crystal, space group, system, functional, DFT-HSE06 adsorption energy of atomic oxygen [eV]
barium titanium selenide, #114, (1 0 1) surface, an ML model of the study of adsorption in HSE06 (starting from r2SCAN's structures), 0.82